Estimates, from a fitted model

Columns: ML-estimated elastic constant C33 [GPa]; ML-estimated coefficient of thermal expansion [10⁻⁶/K]; ML-estimated highest phonon frequency [cm⁻¹]; ML-estimated volume per atom [Å^3]
VAlO4, 206 6.9 1017 11.49
Li0.08Mn0.9999Ga0.0101O2, 250 7.3 770 10.19
Ba<sub>0.85</sub>Sr<sub>0.15</sub>H<sub>2</sub>O<sub>2</sub>, 49.5 18.0 3632 12.73
F<sub>2</sub>, 11.0 44.1 1108 15.15
SGe2 (P6222), 80 16.7 313 21.1
Yb2FeMg4Ge2, 102 16.2 297 20.8
CdMo<sub>12</sub>Ta<sub>9</sub>, 354 6.5 265 16.77
FH<sub>4</sub>V, 55 21.7 2401 8.74
Al0.62Sc0.38N, 241 4.8 785 11.25
Ge0.9C0.1O2 (P-3m1), 129 8.6 1233 12.63
Al<sub>4</sub>La<sub>6</sub>S<sub>15</sub>, 113 12.4 453 22.7
Sr2SmB2C, 115 8.7 829 20.6
C<sub>2</sub>CoGe<sub>2</sub>O<sub>9</sub>Si, 94 7.9 1476 13.84